Machine-learning estimates, not calculations

cubic Laves phase NdPt$_{2}$(110)/cubic Li$_{2}$S(110) interface by ML-predicted r²SCAN+rVV10 (remark: this method failed a lab check: work of separation) => work of separation 1.21 J/m²
tetragonal Ba$_{4}$Sb$_{2}$O(001)/rock-salt KF(100) interface by ML-predicted r²SCAN+rVV10 => work of separation 0.39 J/m²
P-3m1 ZrTe2(0001) on P4/mcc TaTe4(100) by ML-predicted r²SCAN+rVV10 => work of separation 0.27 J/m²
CsCl-type NdZn(100)/β-NaN$_{3}$(01-12) interface by ML-predicted r²SCAN+rVV10 (remark: this method failed a lab check: work of separation) => work of separation 1.04 J/m²
cubic TiRu(100)/tetragonal AlInP$_{2}$(100) [zincblende (110)] interface by ML-predicted r²SCAN+rVV10 (remark: this method failed a lab check: work of separation) => work of separation 3.32 J/m²
cubic SrTl(110)/D03 Fe$_{3}$Al(110) interface by ML-predicted r²SCAN+rVV10 => work of separation 2.24 J/m²
P-3m1 BaMg2Sb2(0001) on P212121 ZnO2H2(010) by ML-predicted r²SCAN+rVV10 => work of separation 1.56 J/m²
P4/nmm AgLaOS(001) on F-43m CdS(100) by ML-predicted r²SCAN+rVV10 => work of separation 1.41 J/m²